Estimated by a model fitted to DFT

ML-predicted r2SCAN+rVV10 predicts that R-3m KErS2(0001) on R-3m RbErO2(0001) has an interface separation energy of 0.89 J/m2. ML-predicted r2SCAN+rVV10 gives R-3m B13C2(0001) on P6/mmm SrAg5(11-21) an interface separation energy of 2.42 J/m2. ML-predicted r2SCAN+rVV10 predicts that Im-3m Mo(100) on Pm-3m MgAg(100) has an interface separation energy of 3.6 J/m2. ML-predicted r2SCAN+rVV10 predicts that Nb2GaC(0001) covered by FePt(101) has an interface separation energy of 4.99 J/m2. ML-predicted r2SCAN+rVV10 predicts that In2Ge2O7(010) covered by RuO2(100) (remark: this method failed a lab check: work of separation) has an interface separation energy of 1.04 J/m2. ML-predicted r2SCAN+rVV10 gives F-43m AlAs(100) on P-3m1 SrMg2Sb2(0001) an interface separation energy of 1.11 J/m2. ML-predicted r2SCAN+rVV10 gives monoclinic MoTe2(001) covered by Nb3B4(101) an interface separation energy of 1.59 J/m2. ML-predicted r2SCAN+rVV10 gives P4/mbm Hf3Si2(110) on Immm Nb3B4(101) an interface separation energy of 4.73 J/m2. ML-predicted r2SCAN+rVV10 gives P4/mmm CoPt(100) on Fm-3m MgO(100) (remark: this method failed a lab check: work of separation) an interface separation energy of 1.07 J/m2. ML-predicted r2SCAN+rVV10 gives Fm-3m LuS(100) on P63/mmc Cd(10-11) an interface separation energy of 1.22 J/m2. ML-predicted r2SCAN+rVV10 gives the HfGeO4(112)–Ce(111) interface (remark: this method failed a lab check: a work of adhesion's change between two substrates) a work of interfacial separation per unit area of 3 J/m2. ML-predicted r2SCAN+rVV10 gives Fd-3m NdMg2(100) on Fm-3m GdSb(100) an interface separation energy of 1.89 J/m2.